a-Si–Ta–O–N (26.6 at.% Si, 7.5 at.% Ta, 54.1 at.% O and 11.9 at.% N)
functional: ML-r2SCAN
remark: a learned potential made the glass
static k value: 6.62

a-Ta–Hf–Ti–Nb–O (11.4 at.% Ta, 10.8 at.% Hf, 4.9 at.% Ti, 3.7 at.% Nb and 69.2 at.% O)
functional: ML-r2SCAN
remark: a learned potential made the glass
static k value: 19.9

a-Si–Al–O–N (24.1 at.% Si, 15.4 at.% Al, 39.4 at.% O and 21.2 at.% N)
functional: ML-r2SCAN
remark: a learned potential made the glass
static k value: 7.17

a-Mg–Zr–Nb–O (32.4 at.% Mg, 9.2 at.% Zr, 2.2 at.% Nb and 56.2 at.% O)
functional: ML-r2SCAN
remark: a learned potential made the glass
static k value: 14.7

amorphous Hf59Al41 oxynitride with 18% N
functional: ML-r2SCAN
remark: a learned potential made the glass
static k value: 16.5

a-Y–Zr–Si–O (18.2 at.% Y, 16 at.% Zr, 2.2 at.% Si and 63.6 at.% O)
functional: ML-r2SCAN
remark: a learned potential made the glass
static k value: 20.0

a-InGeSbSe (atomic ratio In:Ge:Sb:Se = 33:23:10:34)
functional: ML-r2SCAN
remark: a learned potential made the glass
static k value: 28.2

a-Zn–Ga–O (31.5 at.% Zn, 14.8 at.% Ga and 53.7 at.% O)
functional: ML-r2SCAN
remark: a learned potential made the glass
static k value: 12.0

a-Si–Ta–B–O (13.2 at.% Si, 10.6 at.% Ta, 9.3 at.% B and 66.9 at.% O)
functional: ML-r2SCAN
remark: a learned potential made the glass
static k value: 7.01

a-Sn–Al–Sr–O (24.4 at.% Sn, 7.9 at.% Al, 3.6 at.% Sr and 64.2 at.% O)
functional: ML-r2SCAN
remark: a learned potential made the glass
static k value: 13.3

a-Ti–Ge–Bi–O (25.1 at.% Ti, 5.4 at.% Ge, 3.4 at.% Bi and 66.1 at.% O)
functional: ML-r2SCAN
remark: a learned potential made the glass
static k value: 24.9

amorphous As24In26Ge6Te44
functional: ML-r2SCAN
remark: a learned potential made the glass
static k value: 22.9

a-GeTeSe (atomic ratio Ge:Te:Se = 41:39:20)
functional: ML-r2SCAN
remark: a learned potential made the glass
static k value: 21.9

a-Ta–Al–Si–Zr–O (17.3 at.% Ta, 6.3 at.% Al, 4.7 at.% Si, 3.1 at.% Zr and 68.5 at.% O)
functional: ML-r2SCAN
remark: a learned potential made the glass
static k value: 12.9

a-Hf–Zr–La–O (23.2 at.% Hf, 6.5 at.% Zr, 4.4 at.% La and 65.9 at.% O)
functional: ML-r2SCAN
remark: a learned potential made the glass
static k value: 20.9

amorphous Al58N42 oxynitride with 28% N
functional: ML-r2SCAN
remark: a learned potential made the glass
static k value: 9.7

amorphous Hf77Si15Zr8 oxynitride with 18% N
functional: ML-r2SCAN
remark: a learned potential made the glass
static k value: 18.7

a-In–Si–Sn–Zn–O (19.3 at.% In, 8.3 at.% Si, 6.4 at.% Sn, 3.8 at.% Zn and 62.2 at.% O)
functional: ML-r2SCAN
remark: a learned potential made the glass
static k value: 12.8

amorphous Nb90Si10 oxynitride with 22% N
functional: ML-r2SCAN
remark: a learned potential made the glass
static k value: 24.9

a-Ti–Nb–Si–Hf–O–N (19.9 at.% Ti, 7 at.% Nb, 5.5 at.% Si, 4.4 at.% Hf, 34.7 at.% O and 28.4 at.% N)
functional: ML-r2SCAN
remark: a learned potential made the glass
static k value: 27.2

a-GeSbTe (atomic ratio Ge:Sb:Te = 48:31:21)
functional: ML-r2SCAN
remark: a learned potential made the glass
static k value: 33.7

a-Ta–Si–O (17.4 at.% Ta, 13.1 at.% Si and 69.6 at.% O)
functional: ML-r2SCAN
remark: a learned potential made the glass
static k value: 10.0

amorphous Si80Al20 oxynitride with 50% N
functional: ML-r2SCAN
remark: a learned potential made the glass
static k value: 7.04

amorphous Si40B29Na17Cu14 oxide
functional: ML-r2SCAN
remark: a learned potential made the glass
static k value: 5.25